Estimates, from a fitted model

For each compound: ML-estimated band gap [electronvolts]; ML-estimated formation enthalpy [eV/atom]
CdCu<sub>2</sub>GeTe<sub>2.76</sub>S<sub>1.24</sub> (I-4): 1.06 -0.31
Ba<sub>2</sub>Te<sub>4</sub>Sn: 0.96 -1.24
K<sub>1.85</sub>Rb<sub>0.15</sub>TiSi<sub>3</sub>H<sub>2</sub>O<sub>10</sub> (P2<sub>1</sub>2<sub>1</sub>2<sub>1</sub>): 4.24 -2.67
CdAl4P4Te: 1.85 -0.66
LaHgW<sub>2</sub>O<sub>8</sub>: 3.70 -2.40
RbAgS4: 2.15 -0.47
Sn<sub>0.03</sub>Si<sub>0.97</sub>SbTe<sub>3</sub>: 0.57 -0.15
CsNb3Se2O12 (P-3m1): 3.46 -2.16
YAg<sub>5</sub>Cd<sub>2</sub>S<sub>6</sub>: 1.72 -0.67
Ag<sub>2</sub>PtSe<sub>3</sub>: 0.54 -0.18
K<sub>1.25</sub>Rb<sub>0.75</sub>VAgS<sub>4</sub>: 1.79 -1.01
RbBi<sub>3</sub>F<sub>10</sub>: 4.43 -2.49
Gd<sub>2</sub>MnO<sub>6</sub>Zn: 2.28 -2.90
ordered Mg<sub>0.2</sub>Cd<sub>0.8</sub>S: 2.86 -0.95
Na<sub>3</sub>GdTe<sub>3</sub>: 2.17 -1.26
Mg<sub>0.02</sub>Ba<sub>0.98</sub>CdP<sub>2</sub>O<sub>7</sub>: 5.03 -2.66